- MoCo2Au5 in I4/mmm, no. 139: ML-r2SCAN ΔHf 0.18 eV atom⁻¹
- Y4Sn in I4/mmm: ML-r2SCAN ΔHf -0.35 eV atom⁻¹